Calculated results with some random noise added

## 4H-silicon carbide (P63mc), substitutional B impurity at the C site next to a substitutional Ga impurity at the Si site
approximate hybrid DFT (HSE06) results
pair binding energy for (B_C-Ga_Si)²⁻ from B_C⁻ + Ga_Si⁻ (positive if bound): -1.19 eV

## 2H-molybdenum disulfide, substitutional C impurity at the S site next to a missing S atom
approximate hybrid DFT (HSE06) results
pair binding energy for Fermi level in the middle of the gap (positive if bound): 1.18 eV

## diamond cubic silicon, substitutional B next to substitutional C
approximate hybrid DFT (HSE06) results
pair binding energy for neutral defects (positive if bound): -1.09 eV

## wurtzite gallium nitride, gallium–nitrogen divacancy
approximate hybrid DFT (HSE06) results
pair binding energy for (V_Ga-V_N)²⁻ from V_Ga³⁻ + V_N⁺ (positive if bound): 3 eV

## monoclinic zirconia (P21/c), substitutional Hf impurity at the Zr site next to a substitutional Si impurity at the Zr site
approximate hybrid DFT (HSE06) results
pair binding energy for (Hf_Zr-Si_Zr)⁰ from Hf_Zr⁰ + Si_Zr⁰ (positive if bound): -0.09 eV

## alpha-alumina (R-3c), substitutional Ca impurity at the Al site next to a substitutional Ti impurity at the Al site
approximate hybrid DFT (HSE06) results
pair binding energy for Fermi level at the conduction band minimum (positive if bound): 0.11 eV

## tungstenite (tungsten disulfide) (P63/mmc), substitutional Nb impurity at the W site next to a missing W atom
approximate hybrid DFT (HSE06) results
pair binding energy for Fermi level at the valence band maximum (positive if bound): 0.4 eV

## 2H-aluminum nitride, substitutional Ca impurity at the Al site next to a substitutional Zr impurity at the Al site
approximate hybrid DFT (HSE06) results
pair binding energy for neutral defects (positive if bound): 3.49 eV

## wurtzite zinc oxide (P63mc), substitutional F impurity at the O site next to a substitutional Li impurity at the Zn site
approximate hybrid DFT (HSE06) results
remark: a level of Li_Zn(0) may be missing; Li_Zn probably holds its hole too weakly here
pair binding energy for neutral defects (positive if bound): 3.9 eV

## β-gallium oxide, substitutional F impurity at the O site next to a substitutional Hf impurity at the Ga site
approximate hybrid DFT (HSE06) results
pair binding energy for Fermi level at the conduction band minimum (positive if bound): -0.48 eV

## orthorhombic hafnium oxide (Pca21), substitutional Ta impurity at the Hf site next to a substitutional Y impurity at the Hf site
approximate hybrid DFT (HSE06) results
remark: some electrons of Ta_Hf–Y_Hf(-3) may be the host's own
pair binding energy for (Ta_Hf-Y_Hf)³⁻ from Ta_Hf²⁻ + Y_Hf⁻ (positive if bound): 0.1 eV

## C (Fd-3m), Ge on C's site next to interstitial C
approximate hybrid DFT (HSE06) results
pair binding energy for (Ge_C-C_i)⁰ from Ge_C⁰ + C_i⁰ (positive if bound): 1.26 eV

## zircon-type hafnium silicate, substitutional B impurity at the Si site next to a substitutional N impurity at the O site
approximate hybrid DFT (HSE06) results
pair binding energy for (B_Si-N_O)²⁻ from B_Si⁻ + N_O⁻ (positive if bound): -0.45 eV

## monoclinic ordered Hf0.5Zr0.5O2 (Pc), substitutional Mg impurity at the Hf site next to a substitutional N impurity at the O site, an ordered alloy
approximate hybrid DFT (HSE06) results
remark: the host may rearrange around Mg_Hf–N_O(0); the host may rearrange around Mg_Hf(0)
pair binding energy for neutral defects (positive if bound): 3.27 eV

## zinc blende gallium phosphide (F-43m), substitutional Te impurity at the P site next to a missing Ga atom
approximate hybrid DFT (HSE06) results
remark: v_Ga can rearrange into a lower defect
pair binding energy for (Te_P-V_Ga)²⁻ from Te_P⁺ + V_Ga³⁻ (positive if bound): 2.11 eV

## cassiterite (tin dioxide), substitutional N impurity at the O site next to a substitutional Sb impurity at the Sn site
approximate hybrid DFT (HSE06) results
remark: N_O–Sb_Sn(+6) may not be converged; the host may rearrange around N_O–Sb_Sn(+6); N_O(+5) can rearrange into a lower defect; N_O(+5) may not be converged; the host may rearrange around N_O(+5)
pair binding energy for (N_O-Sb_Sn)⁶⁺ from N_O⁵⁺ + Sb_Sn⁺ (positive if bound): -0.74 eV

## beta-Si3N4 (P63/m), vacancy of N next to interstitial H
approximate hybrid DFT (HSE06) results
pair binding energy for Fermi level at the valence band maximum (positive if bound): -1.04 eV

## diamond-cubic Ge (Fd-3m), B on Ge's site next to interstitial F
approximate hybrid DFT (HSE06) results
pair binding energy for (B_Ge-F_i)⁰ from B_Ge⁻ + F_i⁺ (positive if bound): 0.51 eV

## ZB gallium arsenide, substitutional Si impurity at the As site next to a substitutional Si impurity at the As site
approximate hybrid DFT (HSE06) results
pair binding energy for (Si_As-Si_As)⁰ from Si_As⁻ + Si_As⁻ + 2 h⁺ (positive if bound): 0.33 eV

## Cu2O (Pn-3m), Zn on Cu's site next to Zn on Cu's site
approximate hybrid DFT (HSE06) results
pair binding energy for (Zn_Cu-Zn_Cu)²⁺ from Zn_Cu⁺ + Zn_Cu⁺ (positive if bound): -0.45 eV

## ZrSiO4 (I41/amd), Al on Si's site next to Al on Si's site
approximate hybrid DFT (HSE06) results
pair binding energy for (Al_Si-Al_Si)²⁻ from Al_Si⁻ + Al_Si⁻ (positive if bound): -0.18 eV

## rock salt magnesium oxide, substitutional Li impurity at the Mg site next to a missing Mg atom
approximate hybrid DFT (HSE06) results
pair binding energy for (Li_Mg-V_Mg)³⁻ from Li_Mg⁻ + V_Mg²⁻ (positive if bound): -0.67 eV

## rhombohedral lanthanum aluminate (R-3c), substitutional Sr impurity at the La site next to a missing La atom
approximate hybrid DFT (HSE06) results
remark: Sr_La–v_La(+1) has rearranged away from the named sites; the host may rearrange around Sr_La–v_La(+1); a lower state of Sr_La–v_La(+1) may be missing
pair binding energy for (Sr_La-V_La)⁺ from Sr_La⁰ + V_La⁺ (positive if bound): 1.18 eV

## zinc-blende CdTe (F-43m), Ga on Cd's site next to Na on Cd's site
approximate hybrid DFT (HSE06) results
pair binding energy for Fermi level at the valence band maximum (positive if bound): 0.03 eV